| Formula | Symmetry | System | Functional | Result |
|---|---|---|---|---|
| Na3LiU3S8 | R-3m | at 300 K | ML-r²SCAN | isotopically pure lattice thermal conductivity 1.78 W/(m K) |
| orthorhombic Cr<sub>5</sub>TlSe<sub>8</sub> | Pbcn | temperature: 300 | ML-r²SCAN | mean lattice thermal conductivity with one isotope of each element at 300 K by the Boltzmann equation in r2SCAN 1.38 W/(m K) |
| tetragonal MgSiP<sub>2</sub> | I-42d | absolute temperature 300 K | ML-r²SCAN | isotopically pure lattice thermal conductivity 26.4 W/(m K) |
| monoclinic GaIn<sub>2</sub>BiS<sub>6</sub> | P2<sub>1</sub>/m | absolute temperature 300 K | ML-r²SCAN | isotopically pure lattice thermal conductivity 2.11 W/(m K) |
| tetragonal TcSnO<sub>4</sub> | I4<sub>1</sub>md | - | ML-r²SCAN | mean lattice thermal conductivity with one isotope of each element at 300 K by the Boltzmann equation in r2SCAN 28.4 W/(m K) |
| monoclinic PbAcCaK<sub>2</sub>Cl<sub>9</sub> | P2<sub>1</sub>/c | absolute temperature 300 K | ML-r2SCAN+rVV10 | isotopically pure lattice thermal conductivity 0.55 W/(m K) |
| orthorhombic VBe<sub>5</sub>N<sub>5</sub> | Pbcm | - | ML-r²SCAN | mean lattice thermal conductivity with one isotope of each element at 300 K by the Boltzmann equation in r2SCAN 20.3 W/(m K) |
| Li5NAt2 | Immm | at 300 K | ML-r²SCAN | isotopically pure lattice thermal conductivity 1.76 W/(m K) |
| monoclinic NbYO<sub>4</sub> | C2/c | - | ML-r²SCAN | mean lattice thermal conductivity with one isotope of each element at 300 K by the Boltzmann equation in r2SCAN 4.9 W/(m K) |
| MgZnS2 | I-42d | at 300 K | ML-r²SCAN | isotopically pure lattice thermal conductivity 15.7 W/(m K) |
| monoclinic Ga<sub>2</sub>BaCl<sub>8</sub> | P2/c | absolute temperature 300 K | ML-r2SCAN+rVV10 | isotopically pure lattice thermal conductivity 0.43 W/(m K) |
| Li2In2TeSe3 | C2 | at 300 K | ML-r2SCAN+rVV10 | isotopically pure lattice thermal conductivity 4.8 W/(m K) |
| Rb2CdSiPd2S2 | C2 | - | ML-r²SCAN | mean lattice thermal conductivity with one isotope of each element at 300 K by the Boltzmann equation in r2SCAN 0.73 W/(m K) |
| rhombohedral Tm<sub>2</sub>MgS<sub>4</sub> | R-3m | temperature: 300 | ML-r2SCAN+rVV10 | mean lattice thermal conductivity with one isotope of each element at 300 K by the Boltzmann equation in r2SCAN 7.4 W/(m K) |
| cubic LuKCs<sub>2</sub>As<sub>2</sub> | I-43m | absolute temperature 300 K | ML-r2SCAN+rVV10 | isotopically pure lattice thermal conductivity 0.70 W/(m K) |
| tetragonal Re<sub>2</sub>PrTb<sub>3</sub>O<sub>10</sub> | P4/n | absolute temperature 300 K | ML-r²SCAN | isotopically pure lattice thermal conductivity 2.79 W/(m K) |
| CdAlSbTe | R3m | - | ML-r2SCAN+rVV10 | mean lattice thermal conductivity with one isotope of each element at 300 K by the Boltzmann equation in r2SCAN 8.3 W/(m K) |
| tetragonal CaB<sub>2</sub>Te<sub>4</sub> | I422 | temperature: 300 | ML-r²SCAN | mean lattice thermal conductivity with one isotope of each element at 300 K by the Boltzmann equation in r2SCAN 1.29 W/(m K) |
| rhombohedral Pb<sub>3</sub>SrS<sub>4</sub> | R-3m | - | ML-r2SCAN+rVV10 | mean lattice thermal conductivity with one isotope of each element at 300 K by the Boltzmann equation in r2SCAN 1.37 W/(m K) |
| monoclinic TiCd<sub>2</sub>O<sub>4</sub> | C2/m | - | ML-r²SCAN | mean lattice thermal conductivity with one isotope of each element at 300 K by the Boltzmann equation in r2SCAN 3.2 W/(m K) |
| cubic MoCu<sub>3</sub>O<sub>6</sub> | Pa-3 | absolute temperature 300 K | ML-r²SCAN | isotopically pure lattice thermal conductivity 1.64 W/(m K) |
| Sr6Ca2SnPdO12 | P-1 | at 300 K | ML-r2SCAN+U | isotopically pure lattice thermal conductivity 3.8 W/(m K) |
| rhombohedral ZnAg<sub>2</sub>GeSe<sub>4</sub> | R32 | temperature: 300 | ML-r2SCAN+rVV10 | mean lattice thermal conductivity with one isotope of each element at 300 K by the Boltzmann equation in r2SCAN 0.40 W/(m K) |
| trigonal SrSbVO<sub>6</sub> | P3 | absolute temperature 300 K | ML-r²SCAN | isotopically pure lattice thermal conductivity 4.3 W/(m K) |
| monoclinic VScLa<sub>2</sub>S<sub>6</sub> | P2<sub>1</sub>/c | absolute temperature 300 K | ML-r²SCAN | isotopically pure lattice thermal conductivity 2.26 W/(m K) |
| orthorhombic Bi<sub>3</sub>Ag<sub>3</sub>Ca<sub>2</sub>Ba<sub>4</sub>S<sub>12</sub> | Fmm2 | absolute temperature 300 K | ML-r2SCAN+rVV10 | isotopically pure lattice thermal conductivity 0.72 W/(m K) |
| orthorhombic Cr<sub>2</sub>O<sub>3</sub>H<sub>3</sub>Cl<sub>3</sub> | Fdd2 | absolute temperature 300 K | ML-r2SCAN+U | isotopically pure lattice thermal conductivity 2.26 W/(m K) |
| monoclinic ScLaSrTe<sub>4</sub> | P2/m | absolute temperature 300 K | ML-r2SCAN+rVV10 | isotopically pure lattice thermal conductivity 2.64 W/(m K) |
| tetragonal MnPdS<sub>2</sub> | P4<sub>2</sub>/m | temperature: 300 | ML-r²SCAN | mean lattice thermal conductivity with one isotope of each element at 300 K by the Boltzmann equation in r2SCAN 6.9 W/(m K) |
| trigonal Mo<sub>3</sub>W<sub>8</sub>In<sub>6</sub>Te<sub>5</sub>Se<sub>6</sub>S<sub>17</sub> | P3 | temperature: 300 | ML-r2SCAN+rVV10 | mean lattice thermal conductivity with one isotope of each element at 300 K by the Boltzmann equation in r2SCAN 19.5 W/(m K) |
| monoclinic In<sub>2</sub>Zn<sub>5</sub>S<sub>8</sub> | C2 | absolute temperature 300 K | ML-r²SCAN | isotopically pure lattice thermal conductivity 9.6 W/(m K) |
| orthorhombic Sc<sub>2</sub>ZnS<sub>4</sub> | Pnma | absolute temperature 300 K | ML-r2SCAN+rVV10 | isotopically pure lattice thermal conductivity 5.8 W/(m K) |